- K2NiP2 [Cmcm]: ML-DFT-r2SCAN total (electronic + ionic) dielectric constant 11.2
- orthorhombic V₄SiTe₄ [Pbam, orthorhombic]: ML-r²SCAN+rVV10 modulus of rigidity (G) 15.6 GPa